Rough figures, taken from calculations and perturbed at random.

For a system consisting of crystalline WZrN2 on ZrO2, interfacial oxygen 2 nm⁻² (remark: a learned potential made the glass), the approximate r2SCAN unrelaxed work of separation is 4.03 J/m².
Q: What is the approximate r2SCAN migration barrier (in all three dimensions) for Sn migration by the interstitial mechanism in GaSb (F-43m, zinc-blende, charge +2)? A: 1.28 eV.
Q: What is the approximate r²SCAN+rVV10 unrelaxed work of separation for monolayer h-BN on TaS2? A: 0.13 J/m².
With approximate HSE06, the binding energy (positive if they attract) (between neutral defects) for a complex of an indium-site vacancy and carbon incorporated on the phosphorus sublattice in indium(III) phosphide (InP) (remark: C_P–v_In(0) can rearrange into a lower defect; C_P–v_In can rearrange into a lower defect; v_In(0) can rearrange into a lower defect; the host may rearrange around v_In(0); v_In can rearrange into a lower defect) is about 2.80 eV.
Based on approximate r2SCAN, the segregation energy (from the interior of Ge) for Si0.5Ge0.5 on Ge(001) with a substitutional S impurity (Ge or Si site) at the interface (1.55 x 10^14 cm^-2) (remark: the alloy is an ordered stand-in) is estimated at about -0.28 eV.
Within the approximate HSE06 approximation, the binding energy (positive if they attract) (B_Si(-1) + Ti_Si(0) → B_Si–Ti_Si(-1)) for a complex of titanium incorporated on the silicon sublattice and boron incorporated on the silicon sublattice in beta-trisilicon tetranitride (P63/m) takes the value 0.53 eV.
Note on zircon-type HfSiO4(110) with a monoclinic ZrO2(110) overlayer: work of separation with approximate r²SCAN+rVV10 is about 1.30 J/m².
We consider Ga on Si's site next to interstitial Cu in α-quartz SiO2 (P3221), for which the approximate r2SCAN metastable transition level above valence band (0/-1) is about 6.67 eV.
The value we adopt for the approximate HSE06 + spin-orbit coupling hole barrier from the first layer into the second of In0.375Al0.625As/In0.0625Ga0.9375As on In0.5625Ga0.4375P(110) is about 0.01 eV.
The predicted binding energy (positive if they attract) (Fermi level at the host's own trapped hole's level) for Sc on Hf's site next to Ti on Hf's site in HfZrO4 (Pc, an ordered alloy) (remark: the host may rearrange around Sc_Hf–Ti_Hf(+2); the host may rearrange around Sc_Hf(+1); the host may rearrange around Ti_Hf(+2)), using approximate HSE06, is about -0.36 eV.
In this work, the migration barrier (in all three dimensions) for the zirconium–vacancy pair moving on the yttrium sublattice in bixbyite yttrium(III) oxide (charge state -2) at the approximate r2SCAN level is about 2.99 eV.
In approximate PBE0, the transition level above valence band (+2/0) associated with interstitial H next to interstitial H in wurtzite BeO (P63mc) is 4.5 eV.
Entry for a complex of silicon incorporated on the boron sublattice and silicon incorporated on the boron sublattice in h-boron nitride (remark: Si_B–Si_B(-2) has rearranged away from the named sites): approximate r2SCAN transition level above valence band (0/-2) = 5.0 eV.
The approximate r2SCAN segregation energy (from the interior of GaAs) for Al- or Ga-site In at the AlAs-on-GaAs(001) interface (0.78 x 10^14 cm^-2) is -0.1 eV.
Our approximate HSE06 estimate of the binding energy (positive if they attract) (between neutral defects) for a complex of phosphorus incorporated on the silicon sublattice and phosphorus incorporated on the silicon sublattice in alpha-quartz silicon dioxide (P3221) (remark: the host may rearrange around P_Si–P_Si(0)) is about 2.37 eV.
Result for the chlorine–vacancy pair moving on the selenium sublattice in bulk 2H-tungsten(IV) selenide (charge state +1), approximate HSE06 level, top of the highest hop in which the guest moves: about 2.55 eV.
